Estimated by a model fitted to DFT

Formula; Symmetry; Case; Functional; Remark; Result
zinc-blende GaAs; -; nearest-neighbor pair of interstitial H and C replacing an As atom; ML-HSE06; -; binding energy (positive if they attract) (Fermi level at the valence band's top) 1.36 eV
zircon-type HfSiO4; -; Zr_Si substitution paired with a C_i interstitial; surrogate HSE06; shallow levels aren't counted; ε(-1/-2) − E_V 4.63 eV
low quartz (SiO2); -; Ag occupying one Si site with the P_O substitutional defect as its nearest neighbour; ML-estimated HSE06; shallow levels aren't counted; CBM-referenced depth of ε(+3/+2) 6.35 eV
orthorhombic Si2N2O; -; C_O substitution paired with a H atom at an interstitial site; ML-estimated HSE06; -; pair binding energy at total charge +1 0.44 eV
zincblende Si0.5Ge0.5; -; vanadium in an interstitial position next to O in an interstitial position, ordered alloy; estimated HSE06; shallow levels aren't counted; (+1/+2) charge transition level above the VBM 0.16 eV
wurtzite ZnO; -; 1NN complex of substitutional Mg on the Zn site with Na at an interstitial site; surrogate HSE06; -; pair binding energy at total charge +1 0 eV
CdTe; F-43m; N_Te–V_Te complex [+1], zinc-blende; ML-estimated r2SCAN; -; activation energy for migration 1.5 eV
zinc-blende GaP; F-43m; Lu replacing a Ga atom paired with Mg substituting for Ga; ML-HSE06; -; binding energy (positive if they attract) (Lu_Ga(0) + Mg_Ga(-1) → Lu_Ga–Mg_Ga(-1)) 0.01 eV
polar orthorhombic HfO2; -; Ag substituting for Hf next to N at an O site; estimated HSE06; -; binding energy of the 0 complex 2.77 eV
4H-SiC; -; single B atom replacing C next to substitutional Ag on the Si site; estimated HSE06; -; charge-conserving binding energy for Ag_Si(0) + B_C(-1) → Ag_Si–B_C(-1) 1.18 eV
bixbyite Sc2O3; -; interstitial Ge atoms in charge state +4; ML-predicted r2SCAN; -; migration barrier 2.09 eV
α-Al2O3; R-3c; single C atom replacing O as a nearest neighbour of interstitial Cu; surrogate HSE06; -; pair binding energy (C_O(0) + Cu_i(+1) → C_O–Cu_i(+1)) 1.6 eV
rutile TiO2; -; S on O's site next to a vacancy of Ti; ML-HSE06; -; binding energy of the neutral pair 4.18 eV
fluorite CaF2; -; nearest-neighbor pair of a Ga_F substitution and F in place of one Ca atom; ML-predicted HSE06; -; reaction energy gain for F_Ca(-4) + Ga_F(-1) → F_Ca–Ga_F(-5) 2.28 eV
β-Si3N4; -; Hf on the Si sublattice in the first coordination shell of a single S atom replacing N; estimated HSE06; -; equilibrium binding energy at the conduction band's bottom -0.03 eV
Ga2O3; -; +2 state of Si atom at an interstitial site, β-phase; ML-r2SCAN; -; long-range migration barrier 1.03 eV